Estimates, from a fitted model

# ML-estimated formation enthalpy [eV atom⁻¹]; ML-estimated Debye temperature [K]
Ba3BiClO4 | -2.52, 210
GaRhSe$_{3}$ | -0.62, 238
Cs$_{12}$Al$_{2}$CuHg$_{3}$Cl$_{26}$ | -1.85, 129
NiBi$_{2}$ | -0.02, 158
Rb$_{5}$Hg$_{7}$ | -0.27, 86.6
CePt$_{3}$ | -0.94, 225
YbTlO$_{2}$ | -2.50, 240
KS2 | -0.80, 213
PbNaO | -1.14, 192
GdO$_{2}$ (Fm$\bar{3}$m, cubic) | -3.21, 406
AlCd (P2$_{1}$3, cubic) | 0.03, 259
K(CuTe)$_{2}$ | -0.49, 177
NiBr2O6 | -0.25, 288
LuNi | -0.44, 231
SbPt2 (Fd-3m) | -0.35, 198
CsNi12B6 | -0.27, 443